{"formula": "Ga8MgAg2", "sg": "C2/m, #12", "xc": "ML-DFT (r2SCAN)", "ε2^inter(1.25 eV)": 53.2}
{"formula": "InY2Yb2", "sg": "P4/mbm, #127", "xc": "ML-DFT (r2SCAN)", "ε2^inter(1.25 eV)": 26.3}
{"formula": "ZrGeIn", "sg": "Cmcm", "xc": "ML-DFT (r2SCAN)", "ε2^inter(1.25 eV)": 22.6}
{"formula": "InLa4SbN", "sg": "Cmcm, #63", "xc": "ML-r²SCAN+rVV10", "ε2^inter(1.25 eV)": 17.9}
{"formula": "Ni2InSb4", "sg": "Pma2, #28", "xc": "ML-r²SCAN+rVV10", "ε2^inter(1.25 eV)": 37.3}
{"formula": "Mg3SnTi8", "sg": "Ama2, #40", "xc": "ML-DFT (r2SCAN)", "ε2^inter(1.25 eV)": 34.0}
{"formula": "SrCaFe2N2", "sg": "P-4m2", "xc": "ML-DFT (r2SCAN)", "ε2^inter(1.25 eV)": 11.6}
{"formula": "Ag2BaP2", "sg": "P4/nmm, #129", "xc": "ML-DFT (r2SCAN)", "ε2^inter(1.25 eV)": 6.3}
{"formula": "InSnZn2Ba", "sg": "P4/nmm, #129", "xc": "ML-DFT (r2SCAN)", "ε2^inter(1.25 eV)": 14.7}
{"formula": "CoPd2Mg3", "sg": "P4/mmm, #123", "xc": "ML-DFT (r2SCAN)", "ε2^inter(1.25 eV)": 26.2}
{"formula": "RhCo2RuN", "sg": "P4/mmm, #123", "xc": "ML-DFT (r2SCAN)", "ε2^inter(1.25 eV)": 47.2}
{"formula": "Ir5Sc3B2", "sg": "P4/mbm, #127", "xc": "ML-DFT (r2SCAN)", "ε2^inter(1.25 eV)": 25.8}